Within an ML model of a dielectric-dependent hybrid + SOC, the KTaxSb1−xO3 (x = 0.75)/KxNa1−xSbO3 (x = 0.5) heterojunction on PbHf0.75Sn0.25O3(001) (remark: this method failed a lab check) is found to have a valence-band offset (KTa0.75Sb0.25O3 minus K0.5Na0.5SbO3) of 0.10 eV.
Within an ML model of a dielectric-dependent hybrid + SOC, the PbTiO3/BaHfxTi1−xO3 (x = 0.25) heterojunction on SrTiO3(001) (remark: this method failed a lab check) is found to have a valence-band offset (PbTiO3 minus BaHf0.25Ti0.75O3) of 1.18 eV.
Within an ML model of a dielectric-dependent hybrid + SOC, the CaZrO3/BaSnxTi1−xO3 (x = 0.25) heterojunction on PbTiO3(001) (remark: this method failed a lab check) is found to have a valence-band offset (CaZrO3 minus BaSn0.25Ti0.75O3) of -0.40 eV.
Within an ML model of a dielectric-dependent hybrid + SOC, the SrxCa1−xSnO3 (x = 0.5)/BaTiO3 heterojunction on BaSnO3(001) (remark: this method failed a lab check) is found to have a valence-band offset (Sr0.5Ca0.5SnO3 minus BaTiO3) of -0.93 eV.
Within an ML model of a dielectric-dependent hybrid + SOC, KTa0.25Sb0.75O3/YInO3 on KTaO3(001) (remark: this method failed a lab check) is found to have a valence-band offset (KTa0.25Sb0.75O3 minus YInO3) of -0.64 eV.
the β-AlxIn1−xGaO3 (x = 0.75)/β-Al0.75In0.5Ga0.75O3 heterojunction on β-Ga2O3(−201) was studied in an ML model of a dielectric-dependent hybrid + SOC (remark: this method failed a lab check), where its valence-band offset (β-Al0.75In0.25GaO3 minus β-Al0.75In0.5Ga0.75O3) equals -0.26 eV.
Within an ML model of a dielectric-dependent hybrid + SOC, the LaScO3/LaScxIn1−xO3 (x = 0.5) heterojunction on BaSnO3(001) (remark: this method failed a lab check) is found to have a valence-band offset (LaScO3 minus LaSc0.5In0.5O3) of -0.03 eV.
Within an ML model of a dielectric-dependent hybrid + SOC, LaAl0.5Sc0.5O3/SrHf0.25Sn0.75O3 on GdGaO3(001) (remark: this method failed a lab check) is found to have a valence-band offset (LaAl0.5Sc0.5O3 minus SrHf0.25Sn0.75O3) of 0.66 eV.